K2HgGaBr6 (Fm-3m, No. 225), (211) surface plane | ML-r2SCAN+rVV10 | electron work function 5.2 eV
Sm4Te3 (R-3m), (0001) surface | ML-r2SCAN+rVV10 | electron work function 3.8 eV
EuRuCdH6 (F-43m, No. 216), (211) surface plane | ML-r2SCAN+rVV10 | electron work function 3.2 eV
Hf8Te7 (I4mm, No. 107), (110) surface plane | ML-r²SCAN | electron work function 3.6 eV
Rh4CuAl3 (Pmmm, No. 47), (001) surface plane | ML-PBEsol | electron work function 4.7 eV
CaNb2Al3 (Cmmm, No. 65), (100) surface plane | ML-r²SCAN | electron work function 3.6 eV
Cu5SiTe5 (C2/m, No. 12), (101) surface plane | ML-r2SCAN+rVV10 | electron work function 5.0 eV
PtSi (Pnma, No. 62), (011) surface plane | ML-r²SCAN | electron work function 5.0 eV
Al2RhO5 (Cmcm, No. 63), (110) surface plane | ML-r²SCAN | electron work function 5.6 eV
PtO (R-3m), (0001) surface | ML-vdW-DF-cx | electron work function 6.5 eV
Lu2AsP (P4/nmm, No. 129), (001) surface plane | ML-r²SCAN | electron work function 4.1 eV
Cu5Ga (P-3m1, No. 164), (11-20) surface plane | ML-r2SCAN+rVV10 | electron work function 4.9 eV